formula & space group & theory & mean electron mass [electron masses] \\
\hline
C$_{9}$H$_{18}$ClN & P2$_{1}$, no. 4 & ML-r2SCAN+rVV10 & 2.8 \\
NiPbRb$_{2}$O$_{4}$ & C2, no. 5 & ML-r2SCAN+U & 0.55 \\